Q: What does ML-r2SCAN meta-GGA give for the amorphous SiO2/HfO2 interface modified by an oxide layer of 50 at.% Li and 50 at.% Y on a cation basis (remark: a learned potential made the glass; this method failed a lab check; the HfO2 is largely crystalline)?
A: The threshold shift is -0.67 V.